{"compound": "MgZn4O5(11-20) surface", "space_group": "P3m1", "system": "from the bulk band edges", "method": "ML-HSE06 hybrid DFT", "ionisation energy [eV]": 6.63}
{"compound": "Fe3CrV4O16(011) surface", "space_group": "P2/m", "system": "from the bulk band edges", "method": "ML-HSE06 hybrid DFT", "ionisation energy [eV]": 8.85}
{"compound": "Ba2HfO4", "space_group": "Pnma", "system": "(100) surface, from the bulk band edges", "method": "ML-r2SCAN meta-GGA", "ionisation energy [eV]": 4.43}
{"compound": "Y2Sc2Ti5Te5O26", "space_group": "C2/c", "system": "(10-2) surface, from the bulk band edges", "method": "ML-r2SCAN meta-GGA", "ionisation energy [eV]": 6.62}
{"compound": "gallium orthoborate (GaBO3)", "space_group": "P31c", "system": "(10-10)-oriented surface, from the bulk band edges", "method": "ML-r2SCAN meta-GGA", "ionisation energy [eV]": 8.51}
{"compound": "Rh2O3(II)-type gallia(110) surface", "system": "from the bulk band edges", "method": "ML-HSE06 hybrid DFT", "ionisation energy [eV]": 8.65}
{"compound": "Sr2MgSb2(110) surface", "space_group": "Cmc21", "system": "from the bulk band edges", "method": "ML-HSE06 hybrid DFT", "ionisation energy [eV]": 3.65}
{"compound": "CeScS3(011) surface", "space_group": "Pnma", "system": "from the bulk band edges", "method": "ML-r2SCAN meta-GGA", "ionisation energy [eV]": 4.81}
{"compound": "Sr3CoIrO6(11-20) surface", "space_group": "R-3c", "system": "from the bulk band edges", "method": "ML-r2SCAN meta-GGA", "ionisation energy [eV]": 2.36}
{"compound": "Sr5Ta4O15(01-12) surface", "space_group": "P-3c1", "system": "from the bulk band edges", "method": "ML-r2SCAN meta-GGA", "ionisation energy [eV]": 6.05}
{"compound": "AgZn3InS5(100) surface", "space_group": "P21", "system": "from the bulk band edges", "method": "ML-HSE06 hybrid DFT", "ionisation energy [eV]": 6.56}
{"compound": "KCuNpS3(010) surface", "space_group": "Cmcm", "system": "from the bulk band edges", "method": "ML-r2SCAN meta-GGA", "ionisation energy [eV]": 2.94}